Estimates, from a fitted model

# ML-estimated refractive index; ML-estimated Debye temperature θ_D [K]; ML-estimated modulus of elasticity [GPa]
Cs₀.₅Rb₂.₅GaO₃ | 1.70 220 40
KPbF₃ | 1.58 210 36
K₂Te₂O₇ | 1.77 367 100
Li₄Zr₂Si₃O₁₂ | 1.74 647 160
La₂Zr₂O₅S₂ | 2.29 403 160
RbGd₂Cr₃Ge₂O₁₂ | 2.02 486 170
CuN₄Rb₂ | 1.88 210 25
Pr₅Sb₂O₁₀Cl (space group C2/m) | 2.07 303 90
Ca₃NbAl₃(SiO₇)₂ | 1.75 542 130
Mg(NH₃)₂Br₂ | 1.67 285 31
Li2Ni2Te3O12 | 1.95 468 160
CeWBr0.96Cl0.04O4 (space group Pc) | 2.02 281 90
Tl₆Fe₂Ge₄SO₁₆ | 1.96 233 50
RbSm₃S₂O₈ | 1.82 346 90
Tb₃Si₂S₈Br | 2.42 277 70
Sr₂Ca₂Ti₂GeSe₁₀ | 2.83 235 55